Properties predicted by machine learning for possibly hypothetical materials (not first-principles results).

- Ir3Cu5 (Cmmm), (131) surface: an ML model of the study of adsorption in HSE06 (starting from r²SCAN's structures) energy of hydrogen adsorption with the Heyd–Scuseria–Ernzerhof (HSE06) functional -0.70 eV
- Te$_{3}$Si (#223), (1 0 0) surface plane: an ML model of the study of adsorption in HSE06+D4 (starting from r²SCAN's structures) energy of adsorption of hydrogen from D4-corrected HSE06 -0.06 eV
- CrFe2Ir (I4/mmm), (116) surface: ML-BEEF-vdW, on RPBE's structures adsorption energy ΔE$_{ads}$ of CH$_{3}$ calculated with the BEEF-vdW functional 0.40 eV
- CuBeSe2 (I-42d), (102) surface: an ML model of the study of adsorption in HSE06+D4 (starting from r²SCAN's structures) energy of adsorption of hydrogen from D4-corrected HSE06 -0.42 eV